Estimated by a model fitted to DFT

VTc(100)/Na(100) stack / estimated r2SCAN+rVV10 / work of separation 1.28 J/m²
TbAs(100)/SiSe₂(110) stack / estimated r2SCAN+rVV10 (remark: this method failed a lab check: work of separation) / work of separation 0.31 J/m²
Bi₂Ir₂O₇(110)/TiO₂(101) (I4₁/amd) stack / estimated r2SCAN+rVV10 (remark: this method failed a lab check: work of separation) / work of separation 1.41 J/m²
LiPd(0001)/Pd₃P₂S₈(0001) stack / estimated r2SCAN+rVV10 (remark: this method failed a lab check: work of separation) / work of separation 0.95 J/m²
P63/mmc Ti(0001) on Pm-3m TmTl(111) / estimated r2SCAN+rVV10 / work of separation 2.73 J/m²
HfC(100)/Ba₂ZrS₄(001) stack / estimated r2SCAN+rVV10 (remark: this method failed a lab check: work of separation) / work of separation 0.72 J/m²
ZrSi₂(010)/ZnAs(100) stack / estimated r2SCAN+rVV10 (remark: this method failed a lab check: work of separation) / work of separation 1.95 J/m²
Im-3m K(110) on I-42d CuAlS2(110) / estimated r2SCAN+rVV10 (remark: this method failed a lab check: work of separation) / work of separation 0.88 J/m²
Pt₂Si(112)/Os(10-11) stack / estimated r2SCAN+rVV10 / work of separation 4.42 J/m²
TaN(11-20) (P-6m2)/TeO₂(101) stack / estimated r2SCAN+rVV10 (remark: this method failed a lab check: work of separation) / work of separation 3.38 J/m²
F-43m SiC(111)B on Fm-3m ZrO2(111) / estimated r2SCAN+rVV10 / work of separation 2.42 J/m²
V₃Ge(100)/TaMoN(001) stack / estimated r2SCAN+rVV10 / work of separation 2.61 J/m²
Hf(10-10)/CoSi₂(111) stack / estimated r2SCAN+rVV10 / work of separation 4 J/m²
P-3m1 Ba5Ta4O15(0001) on Pnnm OsP2(010) / estimated r2SCAN+rVV10 / work of separation 0.41 J/m²
Be(0001) bonded to Si-terminated Mo₅Si₃(110) (W5Si3 type) / estimated r2SCAN+rVV10 (remark: this method has passed no lab check, and failed one on pairs that react) / work of separation 2.26 J/m²
CaAg(001)/MgI₂(0001) stack / estimated r2SCAN+rVV10 (remark: this method failed a lab check: work of separation) / work of separation 0.27 J/m²